{"compound": "orthorhombic Zn4Nb6Mn4Ta3Lu", "space_group": "#62", "method": "ML-r²SCAN, quasi-harmonic to first order", "r²SCAN orientation-averaged coefficient of linear thermal expansion at room temperature [10⁻⁶/K]": 8.3}
{"compound": "(0001) rhombohedral WCr3Te6 surface", "space_group": "#148", "method": "an ML model of the study of adsorption in HSE06 (starting from r²SCAN+rVV10's structures)", "E_ads(S) from HSE06 [eV]": -0.33}
{"compound": "tetragonal Hg12FeMn2Se8S4", "space_group": "#121", "method": "ML-r2SCAN", "G-modulus [GPa]": 12.3}
{"compound": "(001) monoclinic UTeO6 surface", "space_group": "#14", "method": "an ML model of the study of adsorption in HSE06+D4 (starting from r²SCAN's structures)", "N adsorption energy (HSE06+D4) [eV]": 2.53}
{"compound": "tetragonal CdSnAs2 (110)/TiO2 (100) (P42/mnm) heterointerface", "method": "ML-r²SCAN+rVV10 with HSE06 band edges", "valence band offset ΔEv (positive if lower in TiO2) [eV]": 2.69}
{"compound": "Be5Al6In4Ge5N20", "space_group": "P21/c", "method": "ML-r2SCAN", "static k value": 10.3}
{"compound": "amorphous Mg41Si35Ta24 oxide", "method": "an ML model of a learned potential", "ρ [g/cm3]": 4.24}
{"compound": "(321) cubic Nb3S surface", "space_group": "#223", "method": "ML-r²SCAN+rVV10", "work function Φ [eV]": 3.76}
{"compound": "orthorhombic CaBr2 (110) on cubic Ge (110)", "method": "ML-r²SCAN+rVV10", "remark": "this method failed a lab check", "work per unit area to separate the interface into two free surfaces [J m-2]": 0.43}
{"compound": "RaFe2O6", "space_group": "Cmcm", "method": "ML-r2SCAN", "static k value": 23.2}
{"compound": "amorphous Sb10Ge5Te57S28", "method": "ML-r²SCAN with HSE06's shift", "remark": "a learned potential made the glass; this method failed a lab check", "predicted Tauc gap energy ET [eV]": 0.68}
{"compound": "cubic In5AsS3", "space_group": "#223", "method": "ML-r²SCAN and r²SCAN+rVV10", "static k value": 18.0}
{"compound": "Ru (10-10)/monolayer Bi2Se3 junction", "method": "ML-r²SCAN+rVV10", "rigid work of separation [J m-2]": 4.36}
{"compound": "orthorhombic AlLaSi", "space_group": "#62", "system": "V_La^{0}, La-rich", "method": "ML-r2SCAN", "energy of formation [eV]": 3.52}
{"compound": "amorphous 59.2SiO2–26.1B2O3–14.8K2O (mol%)", "method": "ML-r2SCAN", "remark": "a learned potential made the glass", "static k value": 4.91}
{"compound": "monoclinic SiS", "space_group": "#14", "system": "temperature: 300", "method": "ML-r²SCAN+rVV10", "Tr(κL)/3 of the isotopically pure material at room temperature (BTE, r2SCAN functional) [W m-1 K-1]": 9.2}
{"compound": "(110) orthorhombic Mg2Ti surface", "space_group": "#65", "method": "ML-r2SCAN", "γ_surf [J m-2]": 1.07}
{"compound": "Cu3Au (111)/monolayer PtS2 junction", "method": "ML-r²SCAN+rVV10", "rigid work of separation [J m-2]": 1.12}
{"compound": "amorphous Ge49Se43Te8", "method": "ML-r²SCAN+rVV10", "remark": "a learned potential made the glass", "ρ [g/cm3]": 4.89}
{"compound": "triclinic TiCa4N4", "space_group": "#2", "system": "Hf_Ti", "method": "ML-r²SCAN with HSE06 band edges", "remark": "further charges may be stable", "ε(0/+) − Ev [eV]": 0.18}
{"compound": "BaZnSnSe4", "space_group": "Ama2", "method": "ML-r2SCAN", "remark": "without LO-TO splitting", "highest optical phonon frequency at Γ [cm^-1]": 261}
{"compound": "Pd", "space_group": "Fm-3m", "system": "dilute V solute", "method": "ML-r2SCAN", "enthalpy of dissolution of the solute from its elemental form [eV]": -1.54}
{"compound": "cubic YNiBi (110) on tetragonal La2O2Te (103)", "method": "ML-r²SCAN+rVV10", "remark": "this method failed a lab check", "work per unit area to separate the interface into two free surfaces [J m-2]": 1.05}
{"compound": "amorphous Hf84B16", "method": "ML-r2SCAN", "remark": "a learned potential made the glass; the modulus is about 15% above a fully relaxed glass's", "Young's modulus E [GPa]": 105}
{"compound": "amorphous 35Ga2O3–27.6In2O3–37.4SnO2 (mol%)", "method": "ML-r²SCAN+rVV10", "remark": "a learned potential made the glass", "energy of formation [eV atom⁻¹]": -1.86}
{"compound": "(02-21) rhombohedral SnMnCoF6 surface", "space_group": "#146", "method": "ML-r2SCAN", "γ_surf [J m-2]": 0.37}
{"compound": "InAs1−xPx (x = 0.0625)/AlSb heterojunction, (001) orientation, at the in-plane lattice constant of InAs", "method": "ML-HSE06 with spin–orbit coupling", "remark": "this method failed a lab check", "conduction band offset ΔEc (positive if lower in InAs0.9375P0.0625) [eV]": 1.34}
{"compound": "tetragonal ordered Ba0.5Ca0.5Cu2O4", "space_group": "#119", "method": "ML-HSE06", "E_form [eV atom⁻¹]": -1.19}
{"compound": "Zn0.5625Mg0.4375S0.5Se0.5/AlAs0.5P0.5 on Ge(110)", "method": "ML-HSE06 with spin–orbit coupling", "remark": "this method failed a lab check", "conduction band offset ΔEc (positive if lower in Zn0.5625Mg0.4375S0.5Se0.5) [eV]": -0.09}
{"compound": "MgAl10O16", "space_group": "P1", "system": "at 300 K", "method": "ML-r2SCAN", "lattice thermal conductivity κl in the absence of isotopic disorder [W m-1 K-1]": 23.4}
{"compound": "La2Hf2O7", "space_group": "R32", "system": "Al on Hf's site", "method": "ML-HSE06", "remark": "further charges may be stable", "ε(0/+) − Ev [eV]": 0.94}
{"compound": "rhombohedral AlIn2AsP2", "space_group": "#148", "method": "ML-HSE06", "ε∞": 8.8}